1. ZnGaSiO4(OH) [P21/c]: ML-r2SCAN electron-polaron mass m_pol 0.53 mₑ
2. HfHAsO4 [P422]: ML-r2SCAN+rVV10 and r2SCAN electron-polaron mass m_pol 4.2 mₑ
3. Ag₁₂Sb₄Te₉S₃ [P2₁/c, No. 14]: ML-r2SCAN+rVV10 and r2SCAN electron-polaron mass m_pol 0.44 mₑ
4. Bi₂SnSr₃F₁₄ [Cm, No. 8]: ML-r2SCAN electron-polaron mass m_pol 8.1 mₑ
5. ZrGaScZnN₄ [R3m, No. 160]: ML-r2SCAN electron-polaron mass m_pol 0.74 mₑ
6. V₂NbAg₂S₆ [P1̄, No. 2]: ML-r2SCAN+rVV10 and r2SCAN electron-polaron mass m_pol 1.53 mₑ
7. LiTeCl5 [Pbcm]: ML-r2SCAN electron-polaron mass m_pol 3.28 mₑ
8. strontium metaphosphate (SrP₂O₆) [P2₁/c, No. 14]: ML-r2SCAN electron-polaron mass m_pol 0.98 mₑ
9. Ca3MgAl4O10 [Pca21]: ML-r2SCAN electron-polaron mass m_pol 0.77 mₑ
10. CrMnNpNdS₆ [P1̄, No. 2]: ML-r2SCAN electron-polaron mass m_pol 2.13 mₑ
11. In₃CrY₄Ba₈S₂₀ [Cmc2₁, No. 36]: ML-r2SCAN+rVV10 and r2SCAN electron-polaron mass m_pol 2.58 mₑ
12. CdAl2Se2Te2 [R-3m]: ML-r2SCAN+rVV10 and r2SCAN electron-polaron mass m_pol 0.290 mₑ
13. cesium tetrathioarsenate (Cs₃AsS₄) [Pnma, No. 62]: ML-r2SCAN+rVV10 and r2SCAN electron-polaron mass m_pol 2.14 mₑ
14. Sn₇Zn₇Al₁₄As₃P₂₅ [I4̄2d, No. 122]: ML-r2SCAN electron-polaron mass m_pol 0.371 mₑ
15. titanium(IV) sulphate (Ti(SO₄)₂) [R3, No. 146]: ML-r2SCAN electron-polaron mass m_pol 14.0 mₑ
16. diniobium pentoxide (Nb₂O₅) [Pmmn, No. 59]: ML-r2SCAN electron-polaron mass m_pol 1.12 mₑ
17. RbV3O7 [Cm]: ML-r2SCAN electron-polaron mass m_pol 7.4 mₑ
18. BaP [P6̄2m, No. 189]: ML-r2SCAN+rVV10 and r2SCAN electron-polaron mass m_pol 0.47 mₑ
19. K₃Nb₃O₁₂B₂ [P31m, No. 157]: ML-r2SCAN electron-polaron mass m_pol 1.55 mₑ
20. Rb2ZnGeTe4 [I-42m]: ML-r2SCAN+rVV10 and r2SCAN electron-polaron mass m_pol 0.348 mₑ
21. Pt₆NiBa₇O₂₀ [P4/nbm, No. 125]: ML-r2SCAN electron-polaron mass m_pol 3.84 mₑ
22. Sb2O5 [C2/m]: ML-r2SCAN+rVV10 and r2SCAN electron-polaron mass m_pol 0.343 mₑ
23. sodium indium double tungstate (NaInW₂O₈) [P2/c, No. 13]: ML-r2SCAN electron-polaron mass m_pol 11.6 mₑ
24. YK₂RbF₆ [P2₁/c, No. 14]: ML-r2SCAN electron-polaron mass m_pol 2.33 mₑ
25. Cr2W2O9 [P21/c]: ML-r2SCAN electron-polaron mass m_pol 2.13 mₑ
26. Ca₃Ge₂O₇ [I4/mmm, No. 139]: ML-r2SCAN electron-polaron mass m_pol 0.65 mₑ
27. magnesium wolframate (MgWO₄) [Pbcn, No. 60]: ML-r2SCAN electron-polaron mass m_pol 10.8 mₑ
28. anti-bixbyite trimagnesium dinitride: ML-r2SCAN electron-polaron mass m_pol 0.263 mₑ
29. Sr3Yb2P4 [C2/c]: ML-r2SCAN electron-polaron mass m_pol 3.14 mₑ
30. strontium nitride chloride (Sr₂NCl) [R3̄m, No. 166]: ML-r2SCAN+rVV10 and r2SCAN electron-polaron mass m_pol 0.83 mₑ
31. NbDySr₂O₆ [P2₁/c, No. 14]: ML-r2SCAN electron-polaron mass m_pol 1.60 mₑ
32. Tb2O2S [I4/mmm]: ML-r2SCAN electron-polaron mass m_pol 1.50 mₑ